Output of a DFT surrogate for real and hypothetical materials

ML-r2SCAN run on Sm2MgGe2 [P4/mbm, No. 127] finished: cohesive energy E_c = 4.44 eV/atom
ML-r2SCAN run on Ni5W4Pd [P4/mmm, No. 123] finished: Fermi-level DOS including spin-orbit effects = 0.65 per eV per atom